formula	space group	theory	predicted Eg [eV]
LaGdAs2O8	P-3	ML-HSE06	6.2